Surrogate-model predictions

## Pb$_{2}$OClF(010) covered by bcc W(100)
surrogate r2SCAN+rVV10 results
remark: this method failed a lab check: work of separation
work of separation per unit area: 1.02 J/m2

## NiTe$_{2}$(0001) covered by TiO(001)
surrogate r2SCAN+rVV10 results
work of separation per unit area: 1.6 J/m2

## rhombohedral LaAlO$_{3}$(11-20) covered by Sr$_{2}$SnS$_{4}$(100)
surrogate r2SCAN+rVV10 results
work of separation per unit area: 0.75 J/m2

## InP(110) covered by NdAlO$_{3}$(10-14)
surrogate r2SCAN+rVV10 results
work of separation per unit area: 0.82 J/m2

## Na$_{2}$O(111) covered by hexagonal C(0001)
surrogate r2SCAN+rVV10 results
remark: this method failed a lab check: work of separation
work of separation per unit area: 0.33 J/m2

## V$_{2}$C(010) covered by Ni$_{3}$B(001)
surrogate r2SCAN+rVV10 results
work of separation per unit area: 5.66 J/m2

## AuZn(100) covered by Nb$_{3}$Te$_{4}$(10-10)
surrogate r2SCAN+rVV10 results
work of separation per unit area: 1.49 J/m2

## Fm-3m Ag(111) on Pm-3m TbZn(110)
surrogate r2SCAN+rVV10 results
work of separation per unit area: 2.16 J/m2

## Im-3m Cr(110) on R-3m Y2C(10-14)
surrogate r2SCAN+rVV10 results
work of separation per unit area: 2.44 J/m2

## HfW$_{2}$(100) covered by VRh$_{3}$(100)
surrogate r2SCAN+rVV10 results
work of separation per unit area: 5.55 J/m2

## F-43m InP(110) on Fddd Sc2S3(001)
surrogate r2SCAN+rVV10 results
work of separation per unit area: 0.66 J/m2

## Cu$_{3}$Al(001) covered by Hf$_{2}$Si(101)
surrogate r2SCAN+rVV10 results
work of separation per unit area: 3.41 J/m2

## TiAl(101) on B-ended MgB2(0001) (aluminium diboride structure)
surrogate r2SCAN+rVV10 results
remark: this method has passed no lab check, and failed one on pairs that react
interface separation energy: 5.44 J/m2

## LuIr$_{2}$(100) covered by HfC(100)
surrogate r2SCAN+rVV10 results
work of separation per unit area: 3.05 J/m2

## NbTe$_{2}$(20-1) covered by Ta$_{2}$GaC(0001)
surrogate r2SCAN+rVV10 results
work of separation per unit area: 1.98 J/m2

## Pm-3m TiRe(110) on P4/mmm FePt(101)
surrogate r2SCAN+rVV10 results
work of separation per unit area: 4.78 J/m2